Output of a DFT surrogate for possibly hypothetical materials.

At the ML-r²SCAN with HSE06 band edges level, an antimony antisite on the zinc site (Sb(Zn)) in ordoñezite (zinc antimonate) (in the growth that favours it most) (remark: further charges may be stable) shows a defect formation energy at mid-gap of -2.13 eV.
At the ML model of the study of a defect (r²SCAN+rVV10, against HSE06's band edges) level, phosphorus substituting for aluminum (P(Al)) in InAl2As3 (space group Cmc21) (remark: further charges may be stable) shows a defect formation energy E_f (E_F at midgap, most favorable chemical potentials) of 1.88 eV.